Estimates for ideal, clean interfaces

| compound | theory | remark | work of separation [J/m²] |
|---|---|---|---|
| Nb5B6 (010) [Cmmm] on a PbTiO3 (100) [P4mm] substrate | ML-estimated r²SCAN+rVV10 | this method failed a lab check: work of separation | 2.9 |
| HoTl (100) [Pm-3m] on an ErAuSn (110) [F-43m] substrate | ML-estimated r²SCAN+rVV10 | this method failed a lab check: work of separation | 2.5 |
| Pm-3m VRh3(100) on Fd-3m PrMg2(100) | ML-estimated r²SCAN+rVV10 | - | 3.7 |
| LaFeO3 (110) [Pnma] on a Ba3V2O8 (0001) [R-3m] substrate | ML-estimated r²SCAN+rVV10 | - | 1.1 |